Properties predicted by machine learning for possibly hypothetical materials.

Task: estimate the ML-r2SCAN+U result for LiNO(PO4) (P-1).
Answer: bulk modulus B 29 GPa

Task: estimate the ML-r2SCAN+rVV10 result for Y3CrS6 (Pnnm).
Answer: mean κ_lat at 300 K with no phonon–isotope scattering (r2SCAN phonon BTE) 3.0 W/(m K)

Task: estimate the ML-r²SCAN result for the (112) face of AlNbO4 (aluminum niobate) (Cmcm).
Answer: ionization potential 7.7 eV

Q: What does ML-r2SCAN with HSE06 band edges give for ZrAl3 deposited on ZnTe(001) (remark: this method failed a lab check)?
A: The electron barrier height is 1.1 eV.

Task: estimate the ML-LDA result for Zr3MoRuGa (P3m1).
Answer: bulk modulus B 166 GPa

Q: What does ML-HSE06 on a learned potential's paths give for O diffusion via vacancies in Ba2Be3O5 (P63mc) (ion charge: -2, path: the easiest)?
A: The activation energy for migration is 0.7 eV.

Task: estimate the ML-r2SCAN with HSE06's shift result for amorphous Ti81Sr19 oxynitride with 83% N (remark: a learned potential made the glass; this method failed a lab check).
Answer: predicted E_Tauc 2.8 eV

Task: estimate the ML-r2SCAN+U result for the (100) face of Ca3MgSi2O8 (tricalcium magnesium disilicate) (Pmc21).
Answer: ionization potential 5.8 eV

Q: What does ML-r2SCAN with HSE06 band edges give for Ti5Sn3 deposited on Si(100) (remark: this method failed a lab check)?
A: The electron barrier height is 0.3 eV.

Task: estimate the ML-r2SCAN+rVV10 result for Fm-3m NdN(100) on F-43m BeS(100), fit 2 (remark: this method failed a lab check).
Answer: W_sep 1.8 J m-2

Task: estimate the ML-r2SCAN+rVV10 with HSE06 band edges result for monolayer PtS2 on Nb(110) (remark: this method failed a lab check).
Answer: electron barrier height 1.9 eV

Task: estimate the ML-r²SCAN result for amorphous Ni0.37Fe0.27Co0.24Zr0.12 (remark: a learned potential made the glass).
Answer: material density 8.3 g/cm^3

Task: estimate the ML-r²SCAN result for La as a dilute alloying solute in Cr (chromium) (Im-3m).
Answer: solution energy referenced to the solute's elemental chemical potential 4.8 eV

Task: estimate the ML-r2SCAN+rVV10 with HSE06 band edges result for CuBS2(103) (I-42d) with a TiRu(100) (Pm-3m) overlayer (remark: this method failed a lab check).
Answer: electron barrier height 1.3 eV

Q: What does ML-r2SCAN+rVV10 give for a ScAlN2(110) (Pmc21) [wurtzite (10-10)]/SrCN2(01-12) (R-3m) junction (remark: this method failed a lab check)?
A: The W_sep is 1.2 J m-2.

Q: What does ML-r²SCAN give for the LiBiO2(011) surface (Iba2)?
A: The surface formation energy is 0.4 J m-2.